Output of a DFT surrogate (not first-principles results):

Calculations on La2CuZn7 (space group P-4m2) with ML-r2SCAN yield a plasma frequency of 4.41 eV.
With ML-r2SCAN, we obtain for the Sr-Hf-Sc-Pd compound SrHf2Sc5Pd5 (space group Pmc21, orthorhombic) a plasma frequency of 1.98 eV.
Calculations on Ti2CoB6 (space group Pmma) with ML-r2SCAN yield a plasma frequency of 2.89 eV.
With ML-r2SCAN, we obtain for ordered Ti1.5Zr0.5Au (space group P4/mmm, tetragonal) a plasma frequency of 3.53 eV.
Calculations on the Fe-Co-Bi-Rh compound Fe5Co25Bi4Rh6 (space group P31m, trigonal) with ML-r2SCAN yield a plasma frequency of 3.66 eV.
With ML-r2SCAN, we obtain for Ca2Al2InGa4Pd (space group P2/m, monoclinic) a plasma frequency of 4.65 eV.
Calculations on yttrium scandium copper silicide (YSc2Cu4Si4) (space group Immm, orthorhombic) with ML-r2SCAN yield a plasma frequency of 3.13 eV.
Calculations on YSnAg (space group P31m) with ML-r2SCAN yield a plasma energy in r2SCAN of 1.48 eV.
Calculations on ScCd2Bi2 (space group Cmcm) with ML-r2SCAN+rVV10 yield a plasma frequency of 4.49 eV.
Calculations on the V-Cu-Fe compound V6Cu5Fe (space group Immm, orthorhombic) with ML-r2SCAN yield a plasma frequency of 3.17 eV.
Calculations on the Nb-V-Zn-Mo compound NbV13Zn2Mo5 (space group Cmmm, orthorhombic) with ML-r2SCAN yield a plasma frequency of 3.27 eV.
Calculations on calcium zirconium niobium nitride (CaZr2Nb3N6) (space group C2/m, monoclinic) with ML-r2SCAN yield a plasma frequency of 4.20 eV.
Calculations on the Ba-Mg-Ag compound Ba2Mg3Ag2 (space group C2/m, monoclinic) with ML-r2SCAN yield a plasma frequency of 3.57 eV.
With ML-r2SCAN, we obtain for potassium lithium cadmium fluoride (K3LiCd2F9) (space group Pca21, orthorhombic) a plasma frequency of 0.81 eV.
Calculations on La2Mn2Ge2N (space group Cmcm, orthorhombic) with ML-r2SCAN yield a plasma frequency of 1.40 eV.
With ML-r2SCAN, we obtain for YbS2Al4 (space group I4/mmm, tetragonal) a plasma frequency of 3.06 eV.
With ML-r2SCAN, we obtain for lanthanum rhodium zirconium germanide (LaRhZrGe2) (space group P4/nmm, tetragonal) a plasma frequency of 3.06 eV.
With ML-r2SCAN, we obtain for HfZrCSb (space group P63mc) a plasma frequency of 4.94 eV.
With ML-r2SCAN, we obtain for calcium cobalt silicide (CaCo3Si2) (space group P6/mmm, hexagonal) a plasma frequency of 4.23 eV.
With ML-r2SCAN, we obtain for the Sm-Au-Pb compound SmAuPb (space group P63mc, hexagonal) a plasma frequency of 1.46 eV.
Calculations on the Fe-Cu compound Fe7Cu2 (space group P-31m, trigonal) with ML-r2SCAN yield a plasma frequency of 6.19 eV.
Calculations on Li16YSc3Cd4 (space group I4mm) with ML-r2SCAN yield a plasma frequency of 3.14 eV.
Calculations on the Y-Cu-Sr compound Y2CuSr2 (space group C2/m, monoclinic) with ML-r2SCAN yield a plasma frequency of 1.81 eV.
With ML-r2SCAN, we obtain for barium platinum zinc arsenide (Ba2Pt4ZnAs3) (space group P-4m2, tetragonal) a plasma frequency of 3.84 eV.